| Crystal | Symmetry | Theory | Result |
|---|---|---|---|
| Mn2HfTe4 | C2/m, No. 12 | ML-r2SCAN+rVV10 | total DOS at the Fermi energy calculated with SOC 0.09 per eV per atom |
| Ca2AgPdRu | P4/mmm, No. 123 | ML-r²SCAN | CIE 1976 lightness 80 |
| Sr3Ti2Zn2In2Co3 | Pmc2_1, No. 26 | ML-r²SCAN | smallest intraband plasma frequency 1.0 eV |
| GeP2PbS6 | I222, No. 23 | ML-r2SCAN+rVV10 shifted to the HSE06 gap | long-wavelength refractive-index anisotropy 0.11 |
| Bi2Se2S | Pnma | ML-r2SCAN+rVV10 and r2SCAN | electron polaron effective mass 0.5 m_0 |
| Gd2IrO5 | P21/c | ML-r²SCAN | magnitude of the spin polarisation of the Fermi-level density of states 18 % |
| Ti3Ni4In | P4/mmm, No. 123 | ML-r²SCAN | luminous transmittance T_lum for a 10 nm thin film 24 % |
| CaMgZr4P6O26 | P3, No. 143 | ML-r²SCAN | estimated volume deformation potential of the minimum direct band gap -2.7 eV |